Learned estimates of DFT results for materials that may not exist (not simulated directly):

Crystal; Space group; Method; Result
LiCaAsF6; P312; ML-r²SCAN; estimated VBM–CBM gap 5.11 eV
monolayer HfSe2 contacted by Zr (0001); -; ML-r2SCAN+rVV10; unrelaxed separation energy per unit area 2.17 J m⁻²